Surrogate-model predictions

## Nb₃Au(100) [Pm-3n] on a WO₃(001) [P4/nmm] substrate
ML-r²SCAN+rVV10 results
remark: this method failed a lab check: work of separation
interfacial work of separation: 3 J/m^2

## Si₃N₄(10-10) [P6₃/m] on a ThO₂(110) [Fm-3m] substrate
ML-r²SCAN+rVV10 results
interfacial work of separation: 2.43 J/m^2